crystal; space group; case; theory; remark; result
La6B2SiS14; P3, No. 143; -; ML-r2SCAN; -; electron effective mass 1.12 electron masses
Y3PbN(1 1 0) surface; Pm-3m, No. 221; -; ML-r2SCAN; -; surface energy 1.07 J/m²
ZrRu4B4; P42/n; neutral B vacancy, B-rich; ML-r2SCAN; -; formation energy 1.98 eV
Y2NiIr3Si4; P-4m2, No. 115; -; ML-r2SCAN; -; plasma frequency 4.04 eV
1L-ZrNCl contacted by HfSiS; -; -; ML-r2SCAN+rVV10; -; unrelaxed work of separation 0.24 J/m²
TlSnSe3; P-1, No. 2; -; ML-r2SCAN and r2SCAN+rVV10; -; electronic permittivity 8.6
NiPt6Au17; P-62m, No. 189; -; ML-r2SCAN; -; bulk modulus 181 GPa
K4CdSF4; I4/mmm, No. 139; -; ML-r2SCAN; -; electron effective mass 0.49 electron masses
Zr6ScAs2; P-62m; -; ML-r2SCAN; -; formation energy -0.67 eV per atom
Co2FeAl(110)/Ag2Nb5O9(001) [P4/mmm]; -; -; ML-r2SCAN+rVV10; this method failed a lab check; work of separation 1.81 J/m²
ZnGa22SnO32; P-42m, No. 111; -; ML-PBEsol; -; estimated band gap 0.04 eV
Ag2HgAl2; I4/mmm, No. 139; -; ML-PBEsol+SOC; -; phonon-limited resistivity at 300 K 8.9 μΩ cm